Machine-learning estimates for known or invented materials

We ran ML-r2SCAN+rVV10 on the (010) orthorhombic K₂Cu₃Te₃ surface in No. 36 and found that its WF is 3.8 eV.
We ran ML-r2SCAN+rVV10 with HSE06 band edges on interstitial Al (Alᵢ) in tetragonal germanium diselenide in No. 122 (growth conditions most conducive to defect formation) (remark: further charges may be stable) and found that its ΔH_f (E_F = E_VBM + E_g/2) is 2.2 eV.
We ran ML-r2SCAN with hybrid band edges on a-Nb₀.₆Y₀.₄O₂.₁ deposited on 4H-SiC (remark: a learned potential made the glass; this method failed a lab check) and found that its CBO (insulator minus the semiconductor) is -0.3 eV.
We ran ML-r2SCAN meta-GGA on tetragonal BaSrCa₂Mg₄F₁₆ in No. 82 (at T = 300 K) and found that its κ_lat without phonon-isotope scattering is 1.5 W/mK.
We ran ML-RPBE on the (30-2) surface of Gd3FeO6 in P21/c and found that its N adsorption energy (RPBE) is 1.8 eV.
We ran ML-HSE06 hybrid DFT on RaWO3F2 in Pmn21 and found that its ε(0) is 14.
When orthorhombic Ga₈Sn₈O₃₁ in No. 36 is calculated with ML-r2SCAN+U and HSE06, the optical dielectric constant is 3.8.
When ScNi₂Ga deposited on Ge(111) is calculated with ML-r2SCAN with HSE06 band edges (remark: this method failed a lab check), the Schottky barrier Φ_n is 0.4 eV.
We ran ML-r2SCAN meta-GGA on a-ZrO₂ covered by Zn₃Lu (remark: a learned potential made the glass) and found that its ideal work of separation with unrelaxed surfaces is 2.5 J m⁻².
We ran ML-r2SCAN with HSE06 band edges on N substituting for O (N_O) in monoclinic BaBi₂Al₄O₁₀ in No. 14 (remark: further charges may be stable) and found that its acceptor ionization energy (0/-) is 2.1 eV.
When interstitial H (Hᵢ) in monoclinic CaLaGa₃S₇ in No. 4 (growth conditions most conducive to defect formation) is calculated with ML-r2SCAN with HSE06 band edges (remark: further charges may be stable), the ΔH_f (E_F = E_VBM + E_g/2) is 1.3 eV.
We ran ML-r2SCAN+rVV10 with HSE06 band edges on the BiO₂(100)/CaF₂(110) heterojunction and found that its valence-band edge of the film above that of the substrate is 2.4 eV.
We ran ML-RPBE on the (112̄1) hexagonal Mg₆PSi₂ surface in No. 174 and found that its DFT-RPBE CO adsorption energy is -0.7 eV.
We ran ML-r2SCAN, with HSE06's ε∞ on orthorhombic tantalum trioxide in No. 44 and found that its ε(0) is 33.
When the (201) orthorhombic TiMoTc surface in No. 65 is calculated with ML-r2SCAN meta-GGA, the WF is 4.2 eV.
When a-SiBZnLaOx (Si:B:Zn:La = 77:16:4:3) is calculated with ML-r2SCAN+rVV10 (remark: a learned potential made the glass), the dens. is 2.4 g/cm3.